Estimates for ideal, clean interfaces

| compound | theory | interface separation energy [J/m2] |
|---|---|---|
| Pm-3m ScF3(100) on R-3m CuAlO2(01-12) | ML-r2SCAN+rVV10 | 1.06 |
| hexagonal Nb3Se4(10-10)/monoclinic ZrTe3(001) interface | ML-r2SCAN+rVV10 | 0.93 |